P63/mmc Zr(0001) on I41/amd HfSiO4(100); ML-r2SCAN+rVV10 with HSE06 band edges (remark: this method failed a lab check); electron injection barrier 1.95 eV
Mg₂Ge(110) covered by WN(10-10); ML-r2SCAN+rVV10 with HSE06 band edges (remark: this method failed a lab check); electron injection barrier 0.15 eV